Surrogate-model predictions

{"formula": "monoclinic HfO2", "case": "Cu_i-N_i pair", "xc": "ML-predicted HSE06", "remark": "shallow levels aren't counted", "0/-2 charge-state transition energy above the VBM [eV]": 3.47}
{"formula": "theta-Al2O3", "case": "B on Al's site next to F on O's site", "xc": "ML-HSE06", "remark": "shallow levels aren't counted", "+1/-1 level relative to the VBM [eV]": 5.89}
{"formula": "hafnon (HfSiO4)", "case": "La on the Si sublattice with Cu at a site normally held by Si as its nearest neighbour", "xc": "surrogate HSE06", "energy released by the reaction Cu_Si(-3) + La_Si(-1) → Cu_Si–La_Si(-4) [eV]": -0.66}
{"formula": "zinc-blende GaAs", "sg": "F-43m", "case": "F occupying one As site and Ga on the As sublattice on neighbouring sites", "xc": "surrogate HSE06", "fixed-charge binding energy for F_As(+2) + Ga_As(-1) → F_As–Ga_As(+1) [eV]": 0.94}
{"formula": "diamond-cubic Ge", "case": "substitutional As impurity complexed with vanadium in an interstitial position", "xc": "ML-estimated DFT-HSE06", "binding energy (positive if they attract) (Fermi level at the conduction band's bottom) [eV]": 0.44}
{"formula": "α-quartz SiO2", "case": "1NN complex of a single Li interstitial with a single O interstitial", "xc": "estimated HSE06", "complex binding energy with E_F at the valence band's top [eV]": -0.88}
{"formula": "4H-SiC", "case": "F_i-Ni_i complex", "xc": "surrogate HSE06", "binding energy at E_F = the conduction band's bottom [eV]": 0.34}
{"formula": "zinc-blende CdTe", "sg": "F-43m", "case": "F on Te's site next to Hf on Cd's site", "xc": "estimated HSE06", "remark": "shallow levels aren't counted", "ε(+1/-1) referenced to the valence band edge [eV]": 1.51}
{"formula": "monoclinic ZrO2", "case": "B on Zr's site next to O on Zr's site", "xc": "surrogate HSE06", "remark": "shallow levels aren't counted", "transition level for -1/-2 relative to the VBM [eV]": 3.42}
{"formula": "Ag", "sg": "Fm-3m", "case": "Zn migration by the vacancy mechanism, fcc, on Ag's site, paired with a vacancy of Ag", "xc": "estimated r2SCAN", "kinetic barrier to long-range diffusion [eV]": 0.58}
{"formula": "Cu2O", "sg": "Pn-3m", "case": "substitutional Mg on the Cu site with C substituting for O as its nearest neighbour", "xc": "surrogate HSE06", "binding energy of the neutral pair [eV]": 1.73}
{"formula": "c-Si", "case": "V_Si defect immediately neighbouring one N atom in an interstitial position", "xc": "ML-HSE06", "remark": "shallow levels aren't counted", "CBM-referenced depth of ε(0/-1) [eV]": 0.36}
{"formula": "BeO", "sg": "P63mc", "case": "interstitial Ga [+3], wurtzite", "xc": "estimated r2SCAN", "migration energy [eV]": 1.44}
{"formula": "c-In2O3", "case": "Be_In-In_O pair", "xc": "surrogate HSE06", "binding energy (positive if they attract) (between neutral defects) [eV]": 3.36}
{"formula": "zinc-blende GaSb", "case": "P on the Ga site paired with interstitial Na", "xc": "ML-estimated HSE06", "binding energy (positive if they attract) (Fermi level at the valence band's top) [eV]": -0.5}
{"formula": "wurtzite GaN", "case": "nearest-neighbor pair of a Co atom at an interstitial site and P replacing a N atom", "xc": "ML-HSE06", "neutral binding energy [eV]": 0.2}
{"formula": "zinc-blende InP", "sg": "F-43m", "case": "Zr_In-In_i complex", "xc": "ML-estimated HSE06", "remark": "shallow levels aren't counted", "location of ε(+2/+1) above the valence band edge [eV]": 1.24}
{"formula": "HfZrO4", "sg": "Pc", "case": "I in place of one O atom paired with a Sr atom occupying a Zr site, an ordered alloy", "xc": "ML-estimated HSE06", "remark": "shallow levels aren't counted", "location of ε(+4/+3) above the valence band edge [eV]": 0.39}
{"formula": "rock-salt MgO", "case": "P_Mg–V_Mg complex carrying total charge -1", "xc": "surrogate r2SCAN", "migration enthalpy [eV]": 2.65}
{"formula": "A-type La2O3", "case": "one Sc atom in place of a host La atom immediately neighbouring the As_O substitutional defect", "xc": "ML-HSE06", "reaction energy gain for As_O(0) + Sc_La(0) → As_O–Sc_La(0) [eV]": 0.75}
{"formula": "wurtzite AlN", "case": "Hf on Al's site next to Sn on Al's site", "xc": "ML-predicted HSE06", "complex binding energy, Hf_Al(0) + Sn_Al(-1) → Hf_Al–Sn_Al(-1) [eV]": 1.21}
{"formula": "monoclinic Ga2O3", "case": "substitutional P on the O sublattice next to a Mn atom at an interstitial site", "xc": "estimated HSE06", "energy released by the reaction P_O(+1) + Mn_i(+2) → P_O–Mn_i(+3) [eV]": -0.03}
{"formula": "zinc-blende GaP", "sg": "F-43m", "case": "interstitial copper beside an As_P substitution", "xc": "ML-predicted HSE06", "remark": "shallow levels aren't counted", "energy of the +1/-1 transition above the valence band top [eV]": 1.88}